Values estimated by a neural network for materials that may not exist

Crystal, Space group, Functional, Effective mass of electrons [mₑ]
orthorhombic Ra3CrO6, "Cmc21, no. 36", ML-DFT-r2SCAN, 12
SmAgS2, I41md, ML-DFT-r2SCAN, 0.3
tetragonal Ba3V6Cu2Ni4O24, "I-42d, no. 122", ML-DFT-r2SCAN, 25
tetragonal Ca2ThMoO4(PO4)2, "I41/amd, no. 141", ML-DFT-r2SCAN, 8
monoclinic Cu2TiCl8, "C2/m, no. 12", ML-DFT-r2SCAN, 6
monoclinic CoHf(PO4)2, "Cm, no. 8", ML-r2SCAN+U, 24
hexagonal Tl2KMnF6, "P63, no. 173", ML-r2SCAN+U, 16
Ag3NpO4, P2/c, ML-DFT-r2SCAN, 7